Estimated by a model fitted to DFT

| Formula | Case | Theory | Remark | Transition level below conduction band (+1/0) [eV] |
|---|---|---|---|---|
| 4H-SiC | magnesium–beryllium complex (Mg_Si–Be_i) | ML-predicted HSE06 | shallow levels aren't counted | 2.92 |